Approximate values from a learned model (not first-principles results)

ML-r²SCAN gives the GaCu₃Ge(010) surface (#59) a surface energy of 0.9 J/m².